Estimated by a model fitted to DFT

I4/mmm WSi2(110) on Fd-3m LaRu2(100) was studied in estimated r2SCAN+rVV10, where its work of separation per unit area equals 3.6 J/m^2.